These calculated values have been blurred a little, so none is exact

Calculations on Si on Hf's site next to Si on Hf's site in monoclinic HfO2 in P21/c with approximate HSE06 hybrid DFT yield a pairing energy (Fermi level in the middle of the gap, positive means attraction) of 0.34 eV. With approximate HSE06 hybrid DFT, we obtain for the (Ta_Zr + N_O) complex in monoclinic zirconium dioxide a pairing energy (Fermi level at the conduction band minimum, positive means attraction) of -0.03 eV.